Task: estimate the ML-r2SCAN+rVV10 result for SrZr(YO3)2 (Imm2).
Answer: E_coh 7.09 eV per atom